According to ML-r2SCAN, tetragonal Ti2TaZn3 (P4/mmm, no. 123) has a Fermi-level DOS including spin-orbit effects of 0.47 per eV per atom.